According to ML-PBE0, ordered ZnZr0.25Ti0.75GeO5 (P-1, no. 2) has an estimated band gap of 5.36 eV. At the ML-r2SCAN+rVV10 level, graphite/monolayer GaTe shows a unrelaxed work of separation of 0.26 J/m². At the ML-r²SCAN level, Sn4Mg6Ba (P-6m2, no. 187) shows a plasma frequency of 2.58 eV. According to ML-r²SCAN, Ca2La9Ga6Ge6Rh5 (Pnma, no. 62) has a bulk modulus of 73 GPa.